Surrogate-model predictions

Formula; Functional; Remark; Interface separation energy [J/m²]
BaTe2(112) [I4/mcm] on top of CuI(10-10) [P6_3mc]; ML-r2SCAN+rVV10; -; 0.63
YB12(111) [Fm-3m] on top of Cd(0001) [P6_3/mmc]; ML-r2SCAN+rVV10; -; 1.41
MoO2(100) [P4_2/mnm] on top of SrTl(110) [Pm-3m]; ML-r2SCAN+rVV10; -; 1.51
TbMg(100) [Pm-3m] on top of OsP2(101) [Pnnm]; ML-r2SCAN+rVV10; this method failed a lab check: work of separation; 3.55
Al(110) [Fm-3m] on top of GeSb2Te4(0001) [R-3m]; ML-r2SCAN+rVV10; this method failed a lab check: work of separation; 0.56
C2/m AlNbO4(20-1) on Pbca ZnAs(001); ML-r2SCAN+rVV10; -; 0.35
Sb2S3(100) [Pnma] on top of SrNb2O6(010) [P2_1/c]; ML-r2SCAN+rVV10; -; 0.6
InGaO3(10-12) [P6_3/mmc] on top of MgSe2(100) [Pa-3]; ML-r2SCAN+rVV10; -; 1.15
HoS(100) [Fm-3m] on top of Fe3O4(100) [Fd-3m]; ML-r2SCAN+rVV10; -; 2.15
YZn(100) [Pm-3m] on top of Na(100) [Im-3m]; ML-r2SCAN+rVV10; -; 1.09
PdGa(110) [P2_13] on top of Zn(0001) [P6_3/mmc]; ML-r2SCAN+rVV10; -; 2.22
Pa-3 CuS2(110) on P213 RuSi(110); ML-r2SCAN+rVV10; this method failed a lab check: work of separation; 2
Pd2Ge(10-10) [P-62m] on top of GaP(100) [F-43m]; ML-r2SCAN+rVV10; this method failed a lab check: work of separation; 1.91
Pmn21 Cu2HgSiS4(010) on F-43m CdSe(110); ML-r2SCAN+rVV10; -; 0.51
TaSe3(10-2) [P2_1/m] on top of CsPbF3(100) [Pm-3m]; ML-r2SCAN+rVV10; this method failed a lab check: work of separation; 0.41
NbAs(101) [I4_1md] on top of Th(111) [Fm-3m]; ML-r2SCAN+rVV10; -; 3.13
RbAu(100) [Pm-3m] on top of PrOI(001) [P4/nmm]; ML-r2SCAN+rVV10; -; 0.28
ScPd3(110) [Pm-3m] on top of FePd(001) [P4/mmm]; ML-r2SCAN+rVV10; -; 4.21
Ag2MoO4(110) [Fd-3m] on top of CaF2(110) [Fm-3m]; ML-r2SCAN+rVV10; -; 0.6
Pm(0001) [P6_3/mmc] on top of Ga2O3(01-12) [R-3c]; ML-r2SCAN+rVV10; this method failed a lab check: work of separation; 2.4
Pm-3m BaSnO3(100) on Fd-3m ZnCr2O4(100); ML-r2SCAN+rVV10; -; 2.04
P-6m2 ZrTe(11-20) on Fd-3m YRh2(100); ML-r2SCAN+rVV10; -; 2.75
AuSn4(010) [Ccce] on top of LiZn(100) [Fd-3m]; ML-r2SCAN+rVV10; -; 1.62
Tc(10-11) [P6_3/mmc] on top of Bi2O2Te(103) [I4/mmm]; ML-r2SCAN+rVV10; this method failed a lab check: work of separation; 2.38
Pnma Cr3C2(001) on P-4m2 AlGaAs2(001) [zincblende (100)]; ML-r2SCAN+rVV10; this method failed a lab check: work of separation; 2.38
Pm-3m CoAl(110) on Pm-3m LuMg(100); ML-r2SCAN+rVV10; -; 3.25
Zr2Se(010) [Pnnm] on top of GeS(100) [Pnma]; ML-r2SCAN+rVV10; this method failed a lab check: work of separation; 2.09
HfN(100) [Fm-3m] on top of SrAs(10-10) [P-62m]; ML-r2SCAN+rVV10; this method failed a lab check: work of separation; 1.42
Pnnm PtGe2(110) on P-3m1 Sc2C(0001); ML-r2SCAN+rVV10; -; 2.84
P6222 NbGe2(10-10) on I41md NbP(001); ML-r2SCAN+rVV10; -; 3.92
Ti2O(0001) [P-3m1] on top of InN(10-10) [P6_3mc]; ML-r2SCAN+rVV10; this method failed a lab check: work of separation; 4.47
P4/mmm NbRu(101) on P63/mmc MoTe2(0001); ML-r2SCAN+rVV10; this method failed a lab check: work of separation; 1.38